Surrogate-model predictions for materials that may not exist (not simulated directly):

## KSi6P3H4 in R3m
ML-r2SCAN results
hole mass (along c): 2.52 m_e

## TiMgK2S4 in Fddd, no. 70, for T = 300 K
ML-r2SCAN+rVV10 results
heat capacity weighted anharmonic linewidth percent of frequency: 6.28

## BeAl2GeN4 in I-42m
ML-r2SCAN shifted to the HSE06 gap results
refractive index at 589 nm (across c): 2.10

## SrTi2O9Ge2 in Pnma, no. 62
ML-r2SCAN+U shifted to the HSE06 gap results
refractive index at 589 nm: 1.96